Surrogate-model predictions for materials that may not exist (not first-principles results).

MnFe<sub>3</sub>Se<sub>4</sub> (manganese iron selenide) (space group P-42m, #111) by ML-r²SCAN (remark: without LO-TO splitting) → highest-frequency Γ mode without LO–TO splitting 266 cm-1
monolayer ZrS3 on Al(100) by ML-r2SCAN+rVV10 → work of adhesion W<sub>adh</sub> for rigid separation 0.70 J/m²
monolayer ZrSe2 on NbN(100) by ML-r2SCAN+rVV10 with HSE06 band edges (remark: this method failed a lab check) → barrier height Φ<sub>Bn</sub> 0.21 eV
Sr<sub>2</sub>ZnP<sub>2</sub> (strontium zinc phosphide) (space group Ibam, #72), Zn on the Sr site, in the growth that favours it most by ML-r2SCAN+rVV10 with HSE06 band edges (remark: further charges may be stable) → ΔH<sub>f</sub> (E<sub>F</sub> = E<sub>VBM</sub> + E<sub>g</sub>/2) 1.69 eV
glassy TiAlWO<sub>x</sub> (Ti:Al:W = 64:32:4) by ML-r2SCAN+rVV10 (remark: a learned potential made the glass) → elastic modulus (E) 130 GPa
V<sub>4</sub>Pd<sub>6</sub>SeS<sub>16</sub> (space group R-3c, #167) by ML-r2SCAN, quasi-harmonic to first order → mean linear thermal expansion coefficient at room temperature from r2SCAN 8.2 ×10⁻⁶ K⁻¹
Au<sub>2</sub>Ti<sub>7</sub>N<sub>6</sub> (gold titanium nitride) (space group P-3m1, #164), (11-23) slab by an ML model of the study of adsorption in HSE06+D4 (starting from r2SCAN's structures) → energy change on hydrogen adsorption using the HSE06 hybrid functional with Grimme's D4 dispersion -0.76 eV
In<sub>0.3125</sub>Al<sub>0.6875</sub>As<sub>0.0625</sub>P<sub>0.9375</sub>–GaAs<sub>0.9375</sub>P<sub>0.0625</sub> heterointerface, coherently strained to (110)-oriented Al<sub>0.625</sub>Ga<sub>0.375</sub>As by ML-HSE06+SOC (remark: this method failed a lab check) → barrier height for electrons going from In<sub>0.3125</sub>Al<sub>0.6875</sub>As<sub>0.0625</sub>P<sub>0.9375</sub> to GaAs<sub>0.9375</sub>P<sub>0.0625</sub> -0.08 eV
Rb3Ni2SnBr9 (space group P21/c) by ML-r2SCAN+rVV10 → bulk modulus 21.6 GPa
NiTaN2 (space group C2/m) by ML-r²SCAN → formation energy per atom -0.66 eV/atom
Sr-Rh-Pt compound Sr<sub>3</sub>Rh<sub>2</sub>Pt<sub>7</sub> (space group R-3m, #166) by ML-r²SCAN → modulus of elasticity in shear 63 GPa
BiSbTeS<sub>2</sub> (space group Pnma, #62), (001) slab by ML-r2SCAN+rVV10 → surface energy per unit area 0.22 J/m²
Hf/AlGaN<sub>2</sub>(10-10) Schottky junction by ML-r²SCAN → interfacial energy per unit area (γ<sub>int</sub>) -2.17 J/m²
PdMn<sub>7</sub>Fe<sub>2</sub>Sb<sub>2</sub> (palladium manganese iron antimonide) (space group I4/mmm, #139) by ML-r²SCAN → plasma energy ħω_p 2.61 eV
Pt(Tl) alloy at 700 K by ML-r²SCAN → grain boundary segregation free energy -0.43 eV
Mg<sub>3</sub>TeSe<sub>2</sub> (space group Imm2, #44) by ML-r²SCAN → formation energy per atom -1.32 eV/atom